Properties predicted by machine learning (not calculations):

Within ML-r²SCAN, the Zr3Mn4RuO16 (10-2) surface (P21, No. 4) (from the bulk band edges) is found to have an ionization potential of 6.35 eV.
Within ML-r²SCAN, the Ba3As2O8 (01-12) surface (R-3m, No. 166) (from the bulk band edges) is found to have an ionization potential of 6.20 eV.
Within ML-HSE06, the (100) surface of Bi2MoO6 (Aea2) (from the bulk band edges) is found to have an ionization potential of 7.75 eV.
Within ML-HSE06, the (01-12) surface of rhombohedral Fe-I boracite (Fe3B7O13I) (from the bulk band edges) is found to have an ionization potential of 6.63 eV.
Within ML-HSE06, the Be3NF3 (210) surface (Pm-3m, No. 221) (from the bulk band edges) is found to have an ionization potential of 7.96 eV.
Within ML-HSE06, the Ca5MgO6 (10-1) surface (C2/m, No. 12) (from the bulk band edges) is found to have an ionization potential of 5.07 eV.
the Cs3RbOCl2 (001) surface (Immm, No. 71) (from the bulk band edges) was studied in ML-r²SCAN, where its ionization potential equals 2.02 eV.
Within ML-r²SCAN, the (210) surface of RbF (Fm-3m) (from the bulk band edges) is found to have an ionization potential of 6.22 eV.
The (10-11) surface of Ba2AsH (R-3m) (from the bulk band edges) was studied in ML-HSE06, where its ionization potential equals 2.88 eV.
the LuBiO4 (110) surface (C2/c, No. 15) (from the bulk band edges) was studied in ML-HSE06, where its ionization potential equals 6.80 eV.
Within ML-HSE06, the Ag2BaSiTe4 (001) surface (I-42m, No. 121) (from the bulk band edges) is found to have an ionization potential of 4.86 eV.
The (010) surface of lanthanum fluoride (LaF3) (Pmmn, No. 59) (from the bulk band edges) was studied in ML-HSE06, where its ionization potential equals 9.87 eV.